Machine-learning estimates, not calculations

Task: estimate the ML-predicted HSE06 hybrid DFT result for the boron–titanium complex (B_Al–Ti_Al) in rhombohedral lanthanum aluminium oxide.
Answer: binding energy (positive if they attract) (B_Al(0) + Ti_Al(+1) → B_Al–Ti_Al(+1)) 0.18 eV

Task: estimate the ML-predicted HSE06 hybrid DFT result for the beryllium–chlorine complex (Be_Y–Cl_i) in cubic yttrium sesquioxide.
Answer: binding energy (positive if they attract) (Be_Y(0) + Cl_i(+1) → Be_Y–Cl_i(+1)) 1.52 eV

Q: What does ML-HSE06 hybrid DFT give for the germanium–silicon complex (Ge_Si–Si_i) in quartz (silicon(IV) oxide) (space group P3221)?
A: The binding energy (positive if they attract) (between neutral defects) is 1.5 eV.

Task: estimate the ML-HSE06 hybrid DFT result for the hafnium–tin complex (Hf_Al–Sn_Al) in wurtzite aluminium nitride (space group P63mc).
Answer: binding energy (positive if they attract) (Hf_Al(+1) + Sn_Al(-1) → Hf_Al–Sn_Al(0)) 1.15 eV

Task: estimate the surrogate HSE06 hybrid DFT result for the hydrogen–lithium complex (H_i–Li_i) in monoclinic zirconium(IV) oxide (space group P21/c).
Answer: binding energy (positive if they attract) (between neutral defects) 2.61 eV

Q: What does estimated HSE06 hybrid DFT give for S on Si's site next to interstitial Mn in diamond cubic Si (space group Fd-3m)?
A: The binding energy (positive if they attract) (Fermi level at the valence band's top) is -0.17 eV.

Q: What does ML-HSE06 hybrid DFT give for the beryllium–chlorine complex (Be_Ga–Cl_As) in CuAu-type InGaAs2 (chemically ordered alloy)?
A: The binding energy (positive if they attract) (Fermi level at the conduction band's bottom) is 0.8 eV.

Q: What does surrogate HSE06 hybrid DFT give for the carbon–hydrogen complex (C_i–H_i) in sphalerite (zinc monosulfide)?
A: The binding energy (positive if they attract) (C_i(+2) + H_i(+1) → C_i–H_i(+3)) is -0.59 eV.

Q: What does surrogate HSE06 hybrid DFT give for Be on Si's site next to interstitial Cr in 4H-SiC (space group P63mc)?
A: The binding energy (positive if they attract) (Be_Si(-1) + Cr_i(+2) → Be_Si–Cr_i(+1)) is 2.72 eV.

Task: estimate the ML-estimated HSE06 hybrid DFT result for the calcium–nitrogen complex (Ca_In–N_O) in bixbyite diindium trioxide.
Answer: binding energy (positive if they attract) (Ca_In(0) + N_O(+4) → Ca_In–N_O(+4)) 2.26 eV

Task: estimate the ML-predicted HSE06 hybrid DFT result for the tungsten–hydrogen complex (W_Ga–H_i) in beta-gallium sesquioxide (space group C2/m).
Answer: binding energy (positive if they attract) (W_Ga(+1) + H_i(+1) → W_Ga–H_i(+2)) -0.31 eV

Q: What does ML-predicted HSE06 hybrid DFT give for Sr on B's site next to Y on B's site in h-BN (space group P63/mmc)?
A: The binding energy (positive if they attract) (Sr_B(+1) + Y_B(+1) → Sr_B–Y_B(+2)) is 1.43 eV.